## Li2AlFe9Sn4Ru6 in P-4m2, no. 115
ML-r2SCAN meta-GGA results
largest sphere-integrated spin magnetisation: 3.0 μB

## Ti6MnAg in I4/mmm, no. 139
ML-r2SCAN meta-GGA results
largest sphere-integrated spin magnetisation: 1.6 μB

## EuIrAl2 in Cmcm, no. 63
ML-r2SCAN meta-GGA results
largest sphere-integrated spin magnetisation: 6.7 μB

## ZnAgVO4 in I41/amd, no. 141
ML-r2SCAN+U results
largest sphere-integrated spin magnetisation: 0.9 μB

## RuAs4 in C2/m
ML-r2SCAN meta-GGA results
largest sphere-integrated spin magnetisation: 0.5 μB

## Ta2VN5 in P63/mmc, no. 194
ML-r2SCAN meta-GGA results
largest sphere-integrated spin magnetisation: 0.5 μB

## Ba2VCd2ReAs2O15 in Pm, no. 6
ML-r2SCAN meta-GGA results
largest sphere-integrated spin magnetisation: 0.8 μB

## MnPd5Pt2 in I4/mmm, no. 139
ML-r2SCAN meta-GGA results
largest sphere-integrated spin magnetisation: 4.2 μB